{"formula": "CsVP2S7", "sg": "C2, No. 5", "case": "T = 300 K", "xc": "ML-r²SCAN", "kL (no isotope scattering) [W m-1 K-1]": 0.6}